Learned estimates of DFT results for real and hypothetical materials (not simulated directly):

When rhombohedral CaZr4Al5In6Ge3 (R-3m) is calculated with ML-revTPSS, the formation enthalpy is -0.4 eV per atom. When an O-for-P substitution in monoclinic ZnP2 (P21/c) is calculated with ML-r2SCAN with HSE06 band edges (remark: further charges may be stable), the (0/+) defect level above the top of the valence band is 0.4 eV. When the (101) surface of VNb4Sb4 (I4/m) is calculated with ML-RPBE, the DFT (RPBE) adsorption energy for O* is -0.9 eV. We ran ML-r2SCAN meta-GGA on a-GeSbTeSe (atomic ratio Ge:Sb:Te:Se = 7:5:24:64) (remark: a learned potential made the glass) and found that its ε(0) is 17. We ran ML-r2SCAN+U on rhombohedral CuCoO3 (R-3) and found that its K0 is 238 GPa. When a Te-site vacancy in rhombohedral KNdTe2 (R-3m) is calculated with ML-DD-RSH-CAM (remark: further charges may be stable; 4f levels left out), the (0/+) defect level above the top of the valence band is 2.1 eV. We ran ML-r2SCAN with HSE06 band edges on S on As's site in HgGa4As4S (R3m) (remark: further charges may be stable) and found that its (0/+) defect level above the top of the valence band is 1.1 eV. When monoclinic SnGe9 (P21) is calculated with ML-HSE06 with spin-orbit coupling where it matters, averaged at 300 K, over all directions, the average hole effective mass (HSE06) is 0.26 mₑ. We ran ML-r2SCAN meta-GGA on orthorhombic Li2NiCuF8 (Cmmm) and found that its CBM effective mass is 5 mₑ. When the CuInS2(110)/HfSe3(001) heterojunction is calculated with ML-r2SCAN+rVV10 with HSE06 band edges, the hole barrier from CuInS2 into HfSe3 is 0.1 eV. We ran ML-r2SCAN meta-GGA on a dilute Te dopant in hexagonal Ag (P63/mmc) and found that its impurity solution energy relative to its pure element is 0.2 eV. We ran ML-r2SCAN+rVV10 on the (100) surface of In4BiSe3 (I4/mmm) and found that its WF is 4.3 eV.